- In0.0625Ga0.9375As0.6875P0.3125/AlP heterojunction grown on GaAs(001): ML-HSE06+SOC (remark: this method failed a lab check) VBO (In0.0625Ga0.9375As0.6875P0.3125 relative to AlP) 0.8 eV
- AlxGa1−xP (x = 0.6875)/AlxGa1−xAs (x = 0.4375) heterojunction grown on MgS(001): ML-HSE06+SOC (remark: this method failed a lab check) VBO (Al0.6875Ga0.3125P relative to Al0.4375Ga0.5625As) -0.6 eV
- InAs0.375P0.5625Sb0.0625/Al0.375Ga0.625As0.0625Sb0.9375 on GaSb(001): ML-HSE06+SOC (remark: this method failed a lab check) VBO (InAs0.375P0.5625Sb0.0625 relative to Al0.375Ga0.625As0.0625Sb0.9375) -0.5 eV
- AlSb/In0.5625Ga0.4375As0.8125P0.1875 on InP(001): ML-HSE06+SOC (remark: this method failed a lab check) VBO (AlSb relative to In0.5625Ga0.4375As0.8125P0.1875) 0.5 eV